Output of a DFT surrogate (not first-principles results)

[ML-r2SCAN+rVV10] Ag(111)–C-terminated MoC(0001) interface (remark: this method failed a lab check): work of adhesion (at most twice the metal's surface energy) = 2.47 J/m²
[ML-r2SCAN+rVV10] W(110)–Ti5Si3(10−10) interface (remark: this method failed a lab check): work of adhesion (at most twice the metal's surface energy) = 4.93 J/m²
[ML-r2SCAN+rVV10] Pt(001) on HfSi2(101) (C49 structure) (remark: this method failed a lab check): work of adhesion (at most twice the metal's surface energy) = 4.83 J/m²
[ML-r2SCAN+rVV10] Be(0001)–Al-terminated AlB2(0001) interface (remark: this method failed a lab check): work of adhesion (at most twice the metal's surface energy) = 2.37 J/m²
[ML-r2SCAN+rVV10] Cr(110)–NaTaO3(001) interface (remark: this method failed a lab check): work of adhesion (at most twice the metal's surface energy) = 1.87 J/m²
[ML-r2SCAN+rVV10] Au(001)–ZrC(110) interface (remark: this method failed a lab check): work of adhesion (at most twice the metal's surface energy) = 2.86 J/m²
[ML-r2SCAN+rVV10] CuPd(110)–ZnTiO3(0001) interface (remark: this method failed a lab check): work of adhesion (at most twice the metal's surface energy) = 1.29 J/m²
[ML-r2SCAN+rVV10] Li(110)–LaScO3(100) interface (remark: this method failed a lab check): work of adhesion (at most twice the metal's surface energy) = 1.10 J/m²
[ML-r2SCAN+rVV10] Tl(0001)–Sr-terminated SrZrO3(101) interface (remark: this method failed a lab check): work of adhesion (at most twice the metal's surface energy) = 0.59 J/m²
[ML-r2SCAN+rVV10] Ir(001)–Ti2N(101) interface (remark: this method failed a lab check): work of adhesion (at most twice the metal's surface energy) = 4.81 J/m²
[ML-r2SCAN+rVV10] W(110)–HfN(110) interface (remark: this method failed a lab check): work of adhesion (at most twice the metal's surface energy) = 4.25 J/m²
[ML-r2SCAN+rVV10] La(001)–rutile-structured TiO2(100) interface (remark: this method failed a lab check): work of adhesion (at most twice the metal's surface energy) = 1.68 J/m²
[ML-r2SCAN+rVV10] Pd(111)–brookite-structured TiO2(001) interface (remark: this method failed a lab check): work of adhesion (at most twice the metal's surface energy) = 1.21 J/m²
[ML-r2SCAN+rVV10] Fe(110) on Ta-ended TaN(0001) (ε-TaN structure) (remark: this method failed a lab check): work of adhesion (at most twice the metal's surface energy) = 5.5 J/m²
[ML-r2SCAN+rVV10] Bi(0001) on Ti-ended Ti3AlC2(0001) (312 MAX structure) (remark: this method failed a lab check): work of adhesion (at most twice the metal's surface energy) = 0.61 J/m²
[ML-r2SCAN+rVV10] Ga(010)–NiGe(111) interface (remark: this method failed a lab check): work of adhesion (at most twice the metal's surface energy) = 1.99 J/m²